# Machine-learning estimates for known or invented materials

Crystal; Symmetry; Method; Result
ZrW2S8; P2_13, no. 198; ML-r2SCAN; elastic modulus c44 12 GPa
interface of In0.0625Al0.625Ga0.3125Sb with Ga0.875Al0.125Sb, (110) orientation, at the in-plane lattice constant of GaSb; -; ML-HSE06 + spin-orbit coupling; predicted E_g(Al0.125Ga0.875Sb) 0.7 eV
NaLi2BO3; P2_1/c, no. 14; ML-r2SCAN; ionic dielectric constant 4.3
GdGaSi2; Cmcm; ML-r2SCAN; magnitude of the spin polarisation of the Fermi-level density of states 0 %
Pd2Ag4Au5; C2/m; ML-r2SCAN; hyperbolic spectral bandwidth Δ(ħω) 0.00 eV
Ag2Au2Bi5; C2/m; ML-r2SCAN; reflectance (λ = 550 nm) 70 %
Rb2InGaSi4S12; C2/c; ML-r2SCAN + spin-orbit coupling; valence-band spin-splitting constant 0.000 eV Å
Li4Y3AlB12H52; P-1, no. 2; ML-r2SCAN shifted to the HSE06 gap; birefringence value (Δn) at λ = 589 nm 0.011